Values estimated by a neural network for possibly hypothetical materials (not simulated directly)

ML-r2SCAN with HSE06 band edges predicts that Mo2B/GaAs(100) (remark: this method failed a lab check) has a ΦBn of 0.6 eV.